Surrogate-model predictions

α-quartz SiO₂, complex of F replacing O and Ba replacing Si by ML-HSE06 (remark: shallow levels aren't counted) → charge-state transition level (-/3-) referenced to the VBM 7.31 eV
m-HfO₂, complex of Y replacing Hf and Li replacing Hf by surrogate HSE06 (remark: shallow levels aren't counted) → charge-state transition level (+/0) referenced to the VBM 0.49 eV
4H-SiC (#186), complex of Sb replacing C and Al replacing Si by ML-estimated HSE06 (remark: shallow levels aren't counted) → charge-state transition level (+/0) referenced to the VBM 0.67 eV